Note: every value here is a machine-learned estimate of the named method's result; none was calculated or measured. Some random noise has been added.

Here the relaxed separation work for the Ce (001)/Ta$_2$C (01$\bar{1}$1) stack with P at 11.5 atoms per nm² between the layers (remark: not checked against measurements) is given by ML-r2SCAN meta-GGA as about 1.9 J m-2.
ML-r2SCAN+rVV10 relaxed work of separation for Ag (111) on Ni$_2$B (112) with N at 8.5 atoms per nm² where the two meet (remark: this method has passed no lab check, and failed one on pairs that react): 1.6 J m-2.
For K (110) on TaN-terminated tungsten carbide-structured TaN (10$\bar{1}$1) with Al at an areal density of 3.2 nm^-2 between them (remark: this method has passed no lab check, and failed one on pairs that react), the ML-r2SCAN+rVV10 relaxed separation work (lower of the values for leaving the impurity on the film or on the substrate) is 1.4 J m-2.
The ML-r2SCAN meta-GGA data give the work of separation after relaxation for Cu (001) in contact with MgF$_2$ (110) across an interface containing 0.15 ML of Ti (remark: not checked against measurements) as 0.46 J m-2.
According to ML-r2SCAN+rVV10, the interfacial work of separation for CuAu (101) on Ti-terminated TiB$_2$ (0001) with 1.1e15 atoms/cm² of S between them (remark: this method has passed no lab check, and failed one on pairs that react) equals 0.90 J m-2.
The predicted interfacial work of separation for TiN (001) on polar orthorhombic hafnia-structured ZrO$_2$ (210) with C at 4.3 atoms per nm² between them (remark: this method failed a lab check: a work of adhesion's change between two substrates), using ML-r2SCAN+rVV10, is 0.8 J m-2.
Question: For a layer of NiAl (110) on a substrate of NiSi (111) with a sheet density of 6.2e14 C atoms per cm² sandwiched between them (remark: not checked against measurements), what is the work of separation (relaxed separated slabs minus the joined interface, per unit area, with the impurity on its preferred side) in ML-r2SCAN meta-GGA? Answer: 2.4 J m-2.
Here the relaxed adhesion energy (work per area to split the interface, minimized over which surface keeps the impurity) for a film of Au (001) on Al-terminated Nb$_2$AlC (0001) with an amount of F equivalent to 0.42 ML at the interface (remark: this method has passed no lab check, and failed one on pairs that react) is given by ML-r2SCAN+rVV10 as 1.9 J m-2.
ML-r2SCAN meta-GGA | the interface between Rh (001) and La$_2$O$_3$ (0001) containing 1.3e15 atoms/cm² of Cl (remark: not checked against measurements) | relaxed film-substrate work of separation | 1.05 J m-2
For a system consisting of Nb (110) deposited over 1.0e15 atoms/cm² of B on LaOCl (001) (remark: not checked against measurements), the ML-r2SCAN meta-GGA interfacial work of separation is 0.5 J m-2.
